These calculated values have been blurred a little, so none is exact

Crystal; Space group; Case; Method; Remark; Result
alpha-Al2O3; R-3c; extra, interstitial Cu atom beside Ca at an Al site; approximate HSE06; Ca_Al–Cu_i(+3) may not be converged; +3/+2 thermodynamic level (from VBM) -0.02 eV
h-BN; -; Be replacing a B atom next to a V_B vacancy; approximate HSE06; "Be_B–v_B(-3) may not be converged; Be_B–v_B can rearrange into a lower defect"; thermodynamic -2/-3 level above the valence band 4.37 eV